crystal, symmetry, functional, G-modulus [GPa]
Mo2ReAsS3, P2/m, ML-r²SCAN, 52
Nb3VGa2C2, P3m1, ML-r²SCAN, 116
Ti3V6S10, Cmm2, ML-r²SCAN, 70
TiVW8, R-3m, ML-r²SCAN, 123
Sn5Mo6Fe, Immm, ML-r²SCAN, 67
MgAsSe, R3m, ML-r²SCAN, 22.9
KLa(IO3)4, Pmma, ML-r2SCAN+rVV10, 24.2
Ba5Rh2Au, I4/mcm, ML-r²SCAN, 9.2
Rb4AuI3, Cmmm, ML-r2SCAN+rVV10, 6.1
HfTi3Ga4, P4/mmm, ML-r²SCAN, 71
NaBa4Sc2B8O18BrF2, P42nm, ML-r²SCAN, 35.9
MgCu2Cl6·5H2O, C2/c, ML-r²SCAN, 10.7